The following values are all machine-learning estimates of the named functional's results, rather than calculations or measurements. Some random noise has been added.

The binding energy (neutral pair relative to its separate neutral parts, positive if bound) obtained with ML-predicted HSE06 for an extra Pd atom between lattice sites immediately neighbouring a single S interstitial in silicon is 0.97 eV.
Density functional theory with ML-predicted HSE06 puts the neutral-state binding energy for the Mn_i defect next to the Li-on-Si substitution in Si at 2.4 eV.
With the ML-predicted HSE06 functional, the attachment energy (one extra neutral interstitial joining a neutral cluster, positive if bound) for the Cr_i defect added to the vacancy-dopant cluster N4V in Si (Fd-3m) works out to about -0.1 eV.
According to ML-predicted HSE06, the sequential binding energy (energy with which the preformed neutral cluster holds one further neutral interstitial) for an extra Cr atom between lattice sites held at a single CV defect in silicon equals 3.5 eV.
In ML-predicted HSE06, the binding energy (cost of moving the two defects far apart, all species neutral) associated with substitutional S on the Si site adjacent to C at an interstitial site in SiGe, ordered as zinc blende (the real alloy is random) is about 1.73 eV.
[ML-predicted HSE06] The pair binding energy for the nearest-neighbour configuration of the N_Ge substitutional defect and the Co-on-Si substitution in SiGe (remark: all defects neutral) is 2.2 eV.
The entry for germanium containing W substituting for Ge and F substituting for Ge as nearest neighbours records the ML-predicted HSE06 complex binding energy (sum of the two neutral formation energies minus that of the neutral pair) as about 1.99 eV.
Our ML-predicted HSE06 estimate of the binding energy (cost of moving the two defects far apart, all species neutral) for an extra Ta atom between lattice sites immediately neighbouring substitutional Cu on the Si site in silicon is 2.21 eV.
Note that the ML-predicted HSE06 total binding energy (energy released on assembling the neutral cluster from isolated neutral defects) for the C4V cluster in germanium is about 0.62 eV.
ML-predicted HSE06 | O at an interstitial site held at a dopant-vacancy complex of composition Te2V in germanium (remark: all defects neutral) | interstitial-to-cluster binding energy | about 1.9 eV
Based on ML-predicted HSE06, the pair binding energy for Ga at a site normally held by Si adjacent to C occupying one Ge site in SiGe (remark: all defects neutral) is estimated at 0.47 eV.
